Estimated by a model fitted to DFT

- Y2C3(110) deposited on TiSi2(001) (Cmcm): surrogate r2SCAN+rVV10 work of separation 2.22 J/m^2
- ScAl3(110) deposited on IrO2(110): surrogate r2SCAN+rVV10 work of separation 4.08 J/m^2
- ZrSi2(001) deposited on CdCN2(01-12): surrogate r2SCAN+rVV10 (remark: this method failed a lab check: work of separation) work of separation 1.19 J/m^2
- Mo3Si(110) deposited on Ta2Se3(10-1): surrogate r2SCAN+rVV10 work of separation 2.13 J/m^2
- Pa(110) deposited on CuGaS2(101): surrogate r2SCAN+rVV10 (remark: this method failed a lab check: work of separation) work of separation 2.42 J/m^2
- NbGa3(101) deposited on CaCl2(010): surrogate r2SCAN+rVV10 (remark: this method failed a lab check: work of separation) work of separation 0.6 J/m^2
- MnAl(001) deposited on RuB2(110): surrogate r2SCAN+rVV10 work of separation 4.16 J/m^2
- AlP(110) deposited on Ge2ON2(110): surrogate r2SCAN+rVV10 work of separation 1.72 J/m^2
- P6/mmm LaGa2(10-11) on P63/mmc Mg(10-10): surrogate r2SCAN+rVV10 work of separation 1.51 J/m^2
- Rb2PtCl6(111) deposited on InSe(0001) (P63/mmc): surrogate r2SCAN+rVV10 work of separation 0.23 J/m^2
- Ti2AlC(0001) deposited on NiSb2(101): surrogate r2SCAN+rVV10 work of separation 3.22 J/m^2
- Mo(110) deposited on SrMg(100): surrogate r2SCAN+rVV10 work of separation 2.26 J/m^2
- Zr2InN(0001) deposited on ThO2(111): surrogate r2SCAN+rVV10 (remark: this method failed a lab check: work of separation) work of separation 1.69 J/m^2
- α-W(110) deposited on Cu3TaS4(110): surrogate r2SCAN+rVV10 (remark: this method failed a lab check: work of separation) work of separation 1.9 J/m^2
- α-W(111) deposited on CrI3(0001): surrogate r2SCAN+rVV10 (remark: this method failed a lab check: work of separation) work of separation 1.44 J/m^2
- Ta5N6(0001) deposited on Hf3Al3C5(0001): surrogate r2SCAN+rVV10 work of separation 2.63 J/m^2
- HfW2(111) deposited on KBr(110): surrogate r2SCAN+rVV10 (remark: this method failed a lab check: work of separation) work of separation 0.71 J/m^2
- LuRh2(100) deposited on MgIn2S4(100): surrogate r2SCAN+rVV10 (remark: this method failed a lab check: work of separation) work of separation 2.89 J/m^2
- LaZn(111) deposited on Ti2O3(11-20): surrogate r2SCAN+rVV10 work of separation 1.57 J/m^2
- film of Mg(0001) on Mo-ended A15-type Mo3Si(001): surrogate r2SCAN+rVV10 (remark: this method has passed no lab check, and failed one on pairs that react) work of separation 2.23 J/m^2
- IrO2(100) deposited on HfO2(010) (Pbca): surrogate r2SCAN+rVV10 (remark: this method failed a lab check: work of separation) work of separation 2.62 J/m^2
- P6/mmm YbSi2(10-11) on P63/mmc LiNbO2(0001): surrogate r2SCAN+rVV10 (remark: this method failed a lab check: work of separation) work of separation 0.63 J/m^2
- CuSe2(101) deposited on PdHg(111): surrogate r2SCAN+rVV10 work of separation 1.38 J/m^2
- BaSnO3(110) deposited on CaZrO3(001): surrogate r2SCAN+rVV10 work of separation 3.07 J/m^2